Machine-learning estimates, not calculations

formula  functional  remark  interfacial work of separation [J/m^2]
LaRu₂(110) (Fd3̄m)/lanthanum aluminate (011̄2) (R3̄c) stack  ML-predicted r²SCAN+rVV10  this method failed a lab check: work of separation  2.01